Machine-learning estimates for real and hypothetical materials

1. C11H14N2O5 (space group P21): ML-r2SCAN+rVV10 (remark: without LO-TO splitting) highest phonon wavenumber at q = 0 (without LO–TO splitting) 3369 cm^-1
2. C20H10O2 (space group C2/c): ML-r2SCAN meta-GGA (remark: without LO-TO splitting) highest phonon wavenumber at q = 0 (without LO–TO splitting) 3160 cm^-1
3. AgMgCoF6 (space group No. 15): ML-r2SCAN+U (remark: without LO-TO splitting) highest phonon wavenumber at q = 0 (without LO–TO splitting) 528 cm^-1
4. PbAsO2Cl (space group P212121): ML-r2SCAN+U (remark: without LO-TO splitting) highest phonon wavenumber at q = 0 (without LO–TO splitting) 746 cm^-1
5. HgSnF6 (space group No. 148): ML-r2SCAN meta-GGA (remark: without LO-TO splitting) highest phonon wavenumber at q = 0 (without LO–TO splitting) 581 cm^-1
6. NaCd2GaTe4 (space group No. 31): ML-r2SCAN meta-GGA (remark: without LO-TO splitting) highest phonon wavenumber at q = 0 (without LO–TO splitting) 215 cm^-1
7. La4YbPdS8 (space group No. 225): ML-r2SCAN meta-GGA (remark: without LO-TO splitting) highest phonon wavenumber at q = 0 (without LO–TO splitting) 312 cm^-1
8. Ba2ZnSbN (space group No. 11): ML-r2SCAN meta-GGA (remark: without LO-TO splitting) highest phonon wavenumber at q = 0 (without LO–TO splitting) 568 cm^-1
9. Rb4LiAlReF12 (space group No. 1): ML-r2SCAN meta-GGA (remark: without LO-TO splitting) highest phonon wavenumber at q = 0 (without LO–TO splitting) 684 cm^-1
10. HfZr3Ga2N2 (space group No. 221): ML-r2SCAN meta-GGA (remark: without LO-TO splitting) highest phonon wavenumber at q = 0 (without LO–TO splitting) 539 cm^-1
11. Ni2AsO3(PO4) (space group No. 8): ML-r2SCAN+U (remark: without LO-TO splitting) highest phonon wavenumber at q = 0 (without LO–TO splitting) 1110 cm^-1
12. MoS4 (space group No. 15): ML-r2SCAN+rVV10 (remark: without LO-TO splitting) highest phonon wavenumber at q = 0 (without LO–TO splitting) 546 cm^-1